Output of a DFT surrogate for possibly hypothetical materials (not calculations)

When the (112) surface of BaPd2Al2 (space group I4/mmm) is calculated with ML-r²SCAN, the work function is 3.3 eV.
When a (011) slab of Ag9VK3C7O32 (space group P1, triclinic) is calculated with ML-r²SCAN, the ionization potential is 6.3 eV.